Estimates, from a fitted model

For each compound: ML-estimated volume per atom [Å³]; ML-estimated melting temperature [K]; ML-estimated shear modulus [GPa]; ML-estimated Debye temperature [K]; ML-estimated bulk modulus K [GPa]
DyH: 16.44, 1478, 39.0, 290, 66
Ba2HO15: 14.51, 574, 9.8, 230, 26.8
C16H8BrI4Se4S8: 18.48, 564, 6.6, 180, 11.8
SnSrF6: 17.21, 1144, 16.1, 240, 23.4
BiGe2Pd: 20.4, 761, 30.5, 220, 88
CsReF5.94Cl0.06: 18.64, 609, 7.3, 150, 13.0
LuNa3H8O7: 9.83, 713, 17.5, 370, 32.7
VP2Se8 (Cmce): 26.4, 703, 9.2, 160, 16.4
K6Si10O23: 12.85, 1416, 48.7, 580, 84
NaK3Sn2O6 (C2/m): 15.14, 1425, 36.5, 380, 68
BiCa2Ba2SbO: 30.5, 1631, 25.6, 210, 42.8
ZnMn3Li2S8: 18.32, 1120, 25.5, 330, 63
TbCs2F6: 20.0, 888, 8.6, 160, 20.6
BaAgNdGe3O9: 15.16, 1517, 36.0, 350, 97
Co2Na4Tl2O5: 16.28, 983, 18.4, 250, 46.6
Ag2V2NdNaO8: 14.00, 1250, 27.7, 310, 80
Al2Sn10ClF25: 17.20, 624, 11.5, 200, 21.1
CsRu2Si2: 23.9, 1507, 27.0, 230, 40.9
TlLaLi6O6: 11.02, 1354, 52, 460, 84
Li6Ge2Se7 (C2/c): 22.4, 1007, 14.7, 250, 29.8
Ce5Si3 (P4/ncc): 26.8, 1584, 29.1, 220, 49.3
AgZnVO4: 12.97, 1106, 25.3, 310, 85
MgCs4O3: 26.4, 973, 9.5, 150, 26.7
Sn2PH3CBr2O3 (P-1): 17.18, 595, 10.3, 190, 18.0
AuCaBa4O8: 17.14, 1665, 39.4, 300, 87
Hg2NaBr5: 31.3, 526, 6.2, 110, 15.3
In20Ti2Dy: 24.3, 746, 20.0, 170, 58
Na2TeSi3H2O10: 12.21, 929, 26.0, 410, 47.6
NaCa4Bi3O12: 13.56, 1588, 51, 380, 113
Rb2MoC2S5O4: 21.6, 615, 8.4, 200, 14.3
Lu2YbH4O5F3: 10.38, 1335, 47.4, 380, 87
KSi4SeO3F9: 16.36, 642, 13.4, 280, 20.9